Estimates, from a fitted model

Columns: ML-estimated Debye characteristic temperature [kelvins]; ML-estimated volume per atom [Å³]; ML-estimated modulus of compression [GPa]; ML-estimated thermal conductivity [W/(m K)]
LiCu2Br5 | 153, 24.2, 16.6, 1.17
YbCdPt4 | 227, 17.32, 179, 17.2
BaRu2Ge2 | 256, 21.1, 74, 6.5
MoCNi2 | 449, 10.64, 257, 19.1
Nb0.14Mo0.86B2 | 780, 8.73, 283, 51
Ti3Al0.6Ga0.4 | 467, 16.70, 110, 7.1
BaIrAl2 | 211, 22.7, 59, 12.5
Nd2AlZn5 [Cmcm] | 305, 19.80, 72, 14.9